# Approximate values from a learned model (not simulated directly)

When In<sub>7</sub>Al<sub>2</sub>Mg<sub>7</sub>GeSb<sub>9</sub> (P-1) is calculated with ML-DFT-r2SCAN, the effective mass of holes is 0.40 m_e.
We ran ML-r2SCAN+U on Ru<sub>4</sub>Mo<sub>3</sub>V<sub>3</sub>O<sub>14</sub> (I4/m) and found that its effective mass of holes is 4.0 m_e.
When C12H12N10NiO4S2 (P-1) is calculated with ML-r2SCAN+rVV10, the effective mass of holes is 9.2 m_e.
We ran ML-DFT-r2SCAN on Li4V2SnRuO12 (No. 1) and found that its effective mass of holes is 11.0 m_e.
When Zn<sub>3</sub>SrO<sub>4</sub> (Cmc2<sub>1</sub>) is calculated with ML-r2SCAN+rVV10, the effective mass of holes is 2.46 m_e.
We ran ML-DFT-r2SCAN on ordered Ba<sub>0.25</sub>SrCa<sub>0.75</sub>Si (P4/nbm) and found that its effective mass of holes is 0.86 m_e.
We ran ML-DFT-r2SCAN on HgBeSe2 (P-4m2) and found that its effective mass of holes is 0.54 m_e.
We ran ML-r2SCAN+rVV10 on SrBa<sub>4</sub>SeCl<sub>9</sub> (P321) and found that its effective mass of holes is 14.5 m_e.
When VRbCsGeS<sub>4</sub> (P-4m2) is calculated with ML-DFT-r2SCAN, the effective mass of holes is 10.9 m_e.
When RbZn(NH)(NH2) (Pnma) is calculated with ML-r2SCAN+rVV10, the effective mass of holes is 1.79 m_e.
We ran ML-DFT-r2SCAN on ordered HfGe<sub>0.5</sub>Si<sub>0.5</sub>O<sub>4</sub> (I-4m2) and found that its effective mass of holes is 2.87 m_e.
We ran ML-r2SCAN+rVV10 on ordered K<sub>0.5</sub>Na<sub>0.5</sub>NH<sub>2</sub> (Pnma) and found that its effective mass of holes is 3.3 m_e.
When Al<sub>2</sub>ZnTeSe<sub>3</sub> (P1) is calculated with ML-r2SCAN+rVV10, the effective mass of holes is 0.84 m_e.
We ran ML-DFT-r2SCAN on VNa<sub>5</sub>Se<sub>4</sub>F<sub>2</sub> (Amm2) and found that its effective mass of holes is 1.37 m_e.
When K<sub>3</sub>YP<sub>2</sub>O<sub>8</sub> (P-3) is calculated with ML-DFT-r2SCAN, the effective mass of holes is 10.6 m_e.
We ran ML-DFT-r2SCAN on potassium indium tungstate (C2/c) and found that its effective mass of holes is 4.5 m_e.